Surrogate-model predictions

- 4H-SiC, substitutional vanadium impurity at the Si site complexed with a substitutional Bi impurity at the Si site: ML-HSE06 binding energy Eb (neutral pair from neutral constituents, > 0 is attractive) 1.3 eV
- monoclinic HfO2, interstitial vanadium complexed with a substitutional Ta impurity at the Hf site: ML-estimated HSE06 binding energy Eb (Ta_Hf^+ + vanadium_i^3+ ⇌ (Ta_Hf–vanadium_i)^4+, > 0 is attractive) -0.53 eV
- monoclinic ZrO2 in P21/c, O_i-Sc_Zr associate: surrogate HSE06 binding energy Eb (Sc_Zr^- + O_i^+ ⇌ (Sc_Zr–O_i)^0, > 0 is attractive) 0.54 eV
- Si, Pt_Si-Lu_Si associate: estimated HSE06 binding energy Eb (neutral pair from neutral constituents, > 0 is attractive) 1.29 eV
- alpha-Al2O3 in R-3c, Te on O's site next to interstitial Cu: ML-predicted HSE06 binding energy Eb (Te_O^0 + Cu_i^- ⇌ (Te_O–Cu_i)^-, > 0 is attractive) 1.03 eV
- GaN, W_Ga-O_N associate: ML-HSE06 binding energy Eb (O_N^+ + W_Ga^0 ⇌ (O_N–W_Ga)^+, > 0 is attractive) 0.37 eV
- β-Ga2O3, Cu_i-V_Ga associate: surrogate HSE06 binding energy Eb (neutral pair from neutral constituents, > 0 is attractive) 6.49 eV